Estimates, from a fitted model

For each compound: ML-estimated Debye temperature [K]; ML-estimated thermal expansion coefficient [10⁻⁶/K]; ML-estimated enthalpy of formation from the elements [eV/atom]; ML-estimated average atomic volume [Å³]; ML-estimated nanoindentation hardness [GPa]
Na₂Zr₂Sb₂O (I4/mmm): 209 19.6 -1.32 22 3.49
Sr₂Mg₃Co: 240 20.5 -0.04 28 1.85
Nb₀.₈Ta₀.₂AlO₄: 613 4.4 -3.18 11.5 12.4
Sr₂CuTe₀.₂₇W₀.₇₃O₆: 374 10.9 -2.42 12.4 7.5
Sr₈V₄B: 163 19.5 0.03 36 1.13
TeSrBi₂ (P4/nmm): 148 18.4 -0.86 35 1.08
ErWB₄: 644 6.7 -0.65 10.5 25.5
ScNi0.95Pd0.05Bi (F-43m): 313 12.2 -0.73 19.9 4.90
Pd₀.₉₇Pt₀.₀₃: 274 11.9 -0.02 14.9 0.67
LaTiCo: 211 9.4 -0.16 21 3.54
NiAlCu₂ (Fm3̄m): 377 15.1 -0.29 12.0 3.40
V₂.₆₅Sb₀.₃₅Sr₂: 213 16.1 -0.04 27 2.23
LaGe₂Os₂ (I4/mmm): 271 10.0 -0.50 18.6 6.1
NaVCuO₄: 429 14.0 -1.96 11.9 5.1
LaNi₂P₁.₈Ge₀.₂: 414 15.3 -1.00 15.6 6.6
SnPtGe₂: 263 12.6 -0.31 19.4 3.61
BaFe₁₃: 363 10.5 0.06 13.9 5.7
CaCu2Sb2: 234 17.4 -0.47 21 2.66
Ta₃Co₂Sn₃ (I4/mcm): 296 9.0 -0.15 17.8 7.8
SrGdCuPd₃: 228 14.5 -0.65 19.8 3.36
ZnTeS₄: 226 14.7 -0.31 24 1.86
CuLaRh: 211 12.3 -0.50 19.0 3.97
NbGeO₃: 352 11.3 -2.21 14.0 6.6
SiNi₄Co₂: 424 12.8 -0.28 11.0 4.82
NiGa₂Se₄: 215 11.9 -0.66 22 2.76
Na2Ag: 173 44.6 0.01 28 0.445
DyMn₄Au: 292 16.1 -0.25 16.6 5.2
CuP (P4/mmm): 339 13.4 -0.11 14.9 3.69
N₂GdPt (Amm2): 319 7.7 -0.76 13.5 8.7
Re₂Ge₂Te: 260 9.6 -0.09 18.6 5.5
Sr₃Y₂WO₉: 434 9.2 -3.28 14.2 7.1
Y₇Se₂Au₂: 230 13.1 -1.09 26 3.57